Surrogate-model predictions

{"formula": "cubic BAs", "sg": "F4̄3m, cubic", "case": "V_As–O_As center", "xc": "surrogate HSE", "remark": "shallow levels aren't counted", "(0/1+) defect level above the top of the valence band [eV]": 0.46}
{"formula": "beta-Ga₂O₃", "sg": "C2/m, monoclinic", "case": "Mn_Ga–Cl_O center", "xc": "ML-estimated HSE", "remark": "shallow levels aren't counted", "(1+/2+) defect level above the top of the valence band [eV]": 1.09}
{"formula": "4H-SiC", "sg": "P63mc", "case": "S on Si's site next to Se on Si's site", "xc": "ML-estimated HSE", "remark": "shallow levels aren't counted", "(1+/2+) defect level above the top of the valence band [eV]": 1.99}
{"formula": "rhombohedral LaAlO₃", "case": "Sb_La–Hf_La center", "xc": "ML-HSE", "remark": "shallow levels aren't counted", "(1-/1+) defect level above the top of the valence band [eV]": 4.45}
{"formula": "alpha-quartz SiO2", "sg": "P3221", "case": "F on O's site next to Sr on Si's site", "xc": "surrogate HSE", "remark": "shallow levels aren't counted", "(1+/2+) defect level above the top of the valence band [eV]": 0.48}
{"formula": "B1 MgO", "case": "K_Mg–Ga_Mg center", "xc": "ML-HSE", "remark": "shallow levels aren't counted", "(2-/0) defect level above the top of the valence band [eV]": 6.1}
{"formula": "zinc-blende GaAs", "case": "Cl_As–Ag_Ga center", "xc": "ML-predicted HSE", "remark": "shallow levels aren't counted", "(0/1+) defect level above the top of the valence band [eV]": 0.05}
{"formula": "cubic Sc₂O₃", "sg": "Ia3̄, cubic", "case": "Hᵢ–Hf_Sc center", "xc": "estimated HSE", "remark": "shallow levels aren't counted", "(2-/1-) defect level above the top of the valence band [eV]": 5.55}
{"formula": "monoclinic ZrO2", "sg": "P21/c", "case": "B on Zr's site next to interstitial Be", "xc": "estimated HSE", "remark": "shallow levels aren't counted", "(1-/1+) defect level above the top of the valence band [eV]": 4.22}
{"formula": "monoclinic HfO₂", "sg": "P2₁/c, monoclinic", "case": "F_O–As_Hf center", "xc": "ML-predicted HSE", "remark": "shallow levels aren't counted", "(4-/2-) defect level above the top of the valence band [eV]": 5.41}
{"formula": "wurtzite AlN", "case": "Sr_Al–Ga_Al center", "xc": "ML-estimated HSE", "remark": "shallow levels aren't counted", "(1-/0) defect level above the top of the valence band [eV]": 1.28}
{"formula": "cubic Y2O3", "sg": "Ia-3", "case": "vacancy of O next to interstitial C", "xc": "ML-HSE", "remark": "shallow levels aren't counted", "(0/2+) defect level above the top of the valence band [eV]": 2.93}
{"formula": "beta-Si₃N₄", "sg": "P6₃/m, hexagonal", "case": "C_N–C_N center", "xc": "ML-estimated HSE", "remark": "shallow levels aren't counted", "(1-/0) defect level above the top of the valence band [eV]": 2.59}
{"formula": "hexagonal La₂O₃", "sg": "P3̄m1, trigonal", "case": "Mnᵢ–Ti_La center", "xc": "ML-predicted HSE", "remark": "shallow levels aren't counted", "(2+/3+) defect level above the top of the valence band [eV]": 2.55}
{"formula": "α-Al₂O₃", "sg": "R3̄c, rhombohedral", "case": "Liᵢ–Cᵢ center", "xc": "ML-estimated HSE", "remark": "shallow levels aren't counted", "(2+/3+) defect level above the top of the valence band [eV]": 2.15}
{"formula": "wurtzite ZnO", "sg": "P6₃mc, hexagonal", "case": "Sb_Zn–Na_Zn center", "xc": "ML-HSE", "remark": "shallow levels aren't counted", "(0/1+) defect level above the top of the valence band [eV]": 2.13}
{"formula": "tetragonal SrTiO3", "sg": "I4/mcm", "case": "Fe on Ti's site next to interstitial N", "xc": "surrogate HSE", "remark": "shallow levels aren't counted", "(1+/2+) defect level above the top of the valence band [eV]": 0.78}
{"formula": "Si2N2O", "sg": "Cmc21", "case": "F on O's site next to Ti on Si's site", "xc": "ML-predicted HSE", "remark": "shallow levels aren't counted", "(3-/2-) defect level above the top of the valence band [eV]": 6.35}
{"formula": "diamond (C)", "case": "Cᵢ–O_C center", "xc": "ML-predicted HSE", "remark": "shallow levels aren't counted", "(0/1+) defect level above the top of the valence band [eV]": 1.33}
{"formula": "Si-I", "case": "complex formed by the vanadium interstitial and the copper interstitial", "xc": "ML-estimated HSE", "remark": "shallow levels aren't counted", "(0/1+) defect level above the top of the valence band [eV]": 0.69}
{"formula": "Ge-I", "case": "O_Ge–In_Ge center", "xc": "ML-estimated HSE", "remark": "shallow levels aren't counted", "(0/1+) defect level above the top of the valence band [eV]": 0.42}
{"formula": "wurtzite GaN", "case": "Gaᵢ–Cl_N center", "xc": "ML-predicted HSE", "remark": "shallow levels aren't counted", "(0/1+) defect level above the top of the valence band [eV]": 3.14}
{"formula": "CuAu-I ordered InGaAs₂", "case": "Mo_In–Cl_As center, atomically ordered alloy", "xc": "ML-predicted HSE", "remark": "shallow levels aren't counted", "(1+/2+) defect level above the top of the valence band [eV]": 0.29}
{"formula": "cubic calcium fluoride (CaF₂)", "sg": "Fm3̄m, cubic", "case": "V_Ca–Cu_Ca center", "xc": "surrogate HSE", "remark": "shallow levels aren't counted", "(1-/0) defect level above the top of the valence band [eV]": 1.72}